Properties predicted by machine learning for real and hypothetical materials (not calculations)

We ran ML-r2SCAN+rVV10 with HSE06 band edges on bcc tungsten(110) on top of indium nitride (0001)B, lattice match 2 (remark: this method failed a lab check) and found that its n-type SBH is -0.82 eV. We ran ML-r²SCAN on LaCoBN (space group P4/nmm) and found that its modulus of rigidity (G) is 81 GPa. When CaIn₃Ga₃Co(103) surface (space group P4/mmm) is calculated with ML-RPBE, the N adsorption energy (RPBE) is 0.22 eV. We ran ML-r2SCAN+rVV10 on Cmcm Y3Ge4(001) on Pm-3m PbTiO3(100) (remark: this method failed a lab check) and found that its work of separation is 2.10 J/m2. When NaI·2H₂O (space group P-1) is calculated with ML-r2SCAN+rVV10, the conduction-band effective mass is 0.39 m0. When Mn₅Co₄Ge(100) surface (space group Cmmm) is calculated with ML-r²SCAN, the surface formation energy is 2.09 J/m2. When the β-Al₀.₇₅In₀.₅Ga₀.₇₅O₃/β-AlGaO₃ interface (substrate: β-Al₁.₅Ga₀.₅O₃(−201)) is calculated with an ML model of a dielectric-dependent hybrid + SOC (remark: this method failed a lab check), the E_c(β-AlGaO₃) - E_c(β-Al₀.₇₅In₀.₅Ga₀.₇₅O₃) is 0.89 eV. When NaDySe₂ (space group R-3m) (at 300 K) is calculated with ML-r2SCAN+rVV10, the κ_L (isotopically pure) is 3.9 W/(m K). When Ba₂AsO₃N (space group Pnma) is calculated with ML-r²SCAN, the ΔE_f is -2.08 eV per atom. When the scandium dihydride/cadmium telluride (110) metal-semiconductor junction is calculated with ML-r2SCAN with HSE06 band edges (remark: this method failed a lab check), the n-type SBH is 0.01 eV. We ran an ML model of a learned potential on non-crystalline (SiO₂)₀.₅₅₂(Ta₂O₅)₀.₂(La₂O₃)₀.₁₇₉(TiO₂)₀.₀₆₉ and found that its mass per unit volume is 5.05 g/cc. We ran ML-r2SCAN+rVV10 on an isolated Ru impurity in C (carbon) (space group P6₃/mmc) and found that its solution energy referenced to the solute's elemental chemical potential is 5.32 eV.